About these data: all values are estimated by a machine-learned model of the named method and are neither calculated nor measured. Some random noise has been added.

With ML-DFT (r2SCAN), the bulk-to-interface segregation energy for the P_Si substitutional defect at the plane of contact between PdCu3 (relaxed from COD 5910109) and Si(111) (remark: an idealized interface) is about -1.1 eV.
The ML-DFT (r2SCAN) functional places the segregation energy (minimum dopant energy over interface sites minus its energy within the semiconductor) for a single nitrogen interstitial at the VN/Si(100) interface (remark: an idealized interface) at -2.14 eV.
Our ML-DFT (r2SCAN) estimate of the interfacial dopant segregation energy for one sulfur atom in an interstitial position at the Ti (hcp)/SiGe(100) interface (remark: an idealized interface) is -2.6 eV.
The dopant segregation energy for interstitial chlorine at an interface site in the Nb3Ge/Si(100) stack (remark: an idealized interface), according to ML-DFT (r2SCAN), is -2.39 eV.
This section concerns an interface between TiGe2 and Si(111) containing one sulfur atom in an interstitial position (remark: an idealized interface), whose interfacial segregation energy in ML-DFT (r2SCAN) is -3.40 eV.
With the ML-DFT (r2SCAN) functional, the interfacial segregation energy for a single arsenic atom replacing Si at the interface between V5Si3 (relaxed from COD 1539602) and SiGe(110) (remark: an idealized interface) works out to -0.77 eV.
When carbon occupying one Si site at the interface between Ni3Sn4 (relaxed from COD 2106093) and Si(100) (remark: an idealized interface) is treated with ML-DFT (r2SCAN), the interfacial segregation energy is about -1.1 eV.
Within ML-DFT (r2SCAN), the interface segregation energy (lowest-energy interface site minus semiconductor bulk site) for tin on the Ge sublattice at the buried interface of Ca-covered Ge(100) (remark: an idealized interface) comes to -0.26 eV.
The ML-DFT (r2SCAN) bulk-to-interface segregation energy for an interface between Os (hcp) and Si(111) containing one arsenic atom in place of a host Si atom (remark: an idealized interface) is -0.6 eV.
With the ML-DFT (r2SCAN) functional, the dopant segregation energy (best interface site relative to the semiconductor interior, negative if the interface is preferred) for the TiSi/Ge(111) interface with the Be_Ge substitutional defect (remark: an idealized interface) works out to -0.9 eV.
